Estimated by a model fitted to DFT

Compound & Space group & Case & Theory & Remark & Result \\
\hline
diamond & - & Ga_C-Mn_C complex & ML-HSE06 & - & binding energy of the pair in charge state +1 3.1 eV \\
β-Ga2O3 & - & nearest-neighbor pair of a vacancy on the Ga site and Se in place of one O atom & ML-predicted HSE06 & - & stabilization energy of the pair in Se_O(0) + v_Ga(+1) → Se_O–v_Ga(+1) 4.71 eV \\
Si-I & - & Mn_i-Ni_i complex & surrogate HSE06 & shallow levels aren't counted & thermodynamic +2/+1 level above the valence band 0.3 eV \\
zircon, ZrSiO4 & - & Y on the Zr site beside an As atom occupying a Zr site & ML-estimated HSE06 & - & fixed-charge binding energy for As_Zr(-1) + Y_Zr(-1) → As_Zr–Y_Zr(-2) -0.13 eV \\
3C-GaP & - & Cr_i interstitial beside oxygen substituting for phosphorus & ML-predicted HSE06 & shallow levels aren't counted & transition level for 0/-1 relative to the VBM 1.67 eV \\
HfZrO4 & Pc & nearest-neighbor pair of a zinc atom occupying a hafnium site and substitutional lanthanum on the zirconium sublattice, an ordered alloy & ML-HSE06 & - & reaction energy gain for La_Zr(0) + Zn_Hf(+1) → La_Zr–Zn_Hf(+1) 1.19 eV \\
monoclinic HfO2 & - & complex of the Si_O substitutional defect and I occupying one O site at nearest-neighbour separation & estimated HSE06 & shallow levels aren't counted & ε(+7/+5) referenced to the valence band edge 1.81 eV \\
zinc-blende InP & F-43m & substitutional Sn on the In site and the Cl interstitial on neighbouring sites & ML-estimated HSE06 & - & binding energy with pair and constituents neutral 1.05 eV \\
sphalerite (ZnS) & - & one Fe atom in place of a host Zn atom next to Ti at a site normally held by Zn & ML-HSE06 & - & complex binding energy for total charge +1 0.19 eV \\
α-quartz SiO2 & - & P occupying one O site as a nearest neighbour of Cd substituting for Si & ML-estimated HSE06 & - & energy gain upon Cd_Si(+1) + P_O(+3) → Cd_Si–P_O(+4) 7.35 eV \\
BN & F-43m & first-neighbour pair formed by one Zn atom in place of a host B atom and Mg occupying one B site & estimated HSE06 & - & binding energy (positive if they attract) (Mg_B(0) + Zn_B(+1) → Mg_B–Zn_B(+1)) 0.82 eV \\
4H-silicon carbide & - & vanadium replacing C next to the C self-interstitial & ML-estimated DFT-HSE06 & shallow levels aren't counted & (1+/2+) double donor level above the valence band 1.05 eV \\
α-Al2O3 & - & Mn_Al-Sn_Al complex & ML-HSE06 & - & association energy for Mn_Al(-2) + Sn_Al(-1) → Mn_Al–Sn_Al(-3) -0.2 eV \\
Ni & - & Cl_Ni–V_Ni pair, fcc & surrogate r2SCAN & - & hopping barrier for long-range diffusion 1.09 eV \\
orthorhombic Si2N2O & - & B_Si substitution paired with F in place of one N atom & surrogate HSE06 & - & energy lowering upon pairing, B_Si(-1) + F_N(0) → B_Si–F_N(-1) 0.73 eV \\
β-Si3N4 & P63/m & interstitial Li next to interstitial vanadium (V, which isn't a vacancy) & ML-HSE06 hybrid DFT & - & Eb for (Li_i-vanadium_i)²⁻ formed from Li_i¹⁻ + vanadium_i¹⁻ (energy cost of separating the pair) 0.84 eV \\
m-ZrO2 & - & Sn occupying one Zr site next to Re on the Zr sublattice & surrogate HSE06 & shallow levels aren't counted & +1/0 level relative to the VBM 3.76 eV \\
rock-salt MgO & - & complex of Sr replacing a Mg atom and a Na_i interstitial & estimated HSE06 & - & binding energy (Fermi level at the conduction band's bottom) 0.05 eV \\
zinc-blende ZnTe & - & nearest-neighbour configuration of Be occupying one Zn site and a single Zn vacancy & ML-HSE06 & - & Fermi-level-dependent binding energy at mid-gap 0.03 eV \\
zinc-blende CdTe & - & I_Te-Co_i pair & ML-HSE06 & shallow levels aren't counted & +2/0 level relative to the VBM 1.43 eV \\
2H-WSe2 & - & nearest-neighbor pair of a Cl_i interstitial and hafnium replacing a tungsten atom & ML-estimated HSE06 & shallow levels aren't counted & ε(0/-1) above the valence band maximum 0.24 eV \\
rutile SnO2 & - & Zn on Sn's site next to interstitial F & estimated HSE06 & shallow levels aren't counted & transition level above valence band (+1/0) 0.42 eV \\
crystalline InGaZnO4, with Ga and Zn ordered in rows & - & vacant zinc site paired with an oxygen interstitial & ML-predicted HSE06 & - & binding energy (positive if they attract) (v_Zn(0) + O_i(0) → v_Zn–O_i(0)) 1.99 eV \\
anatase (TiO2) & - & F replacing an O atom next to a Ni interstitial & surrogate HSE06 & - & binding energy (positive if they attract) (Fermi level at mid-gap) -0.25 eV \\